crystal & functional & remark & result \\
\hline
amorphous Ga74La15W11 oxide & ML-hybrid DFT (HSE06) & a learned potential made the glass & predicted electronic band gap taking tail states into account 4.42 eV \\
sulvanite-type Cu$_3$TaTe$_4$ (110)/orthorhombic BaSiO$_3$ (001) interface & ML-r2SCAN+rVV10 with HSE06 band edges & - & VBM of the film relative to the substrate 2.82 eV \\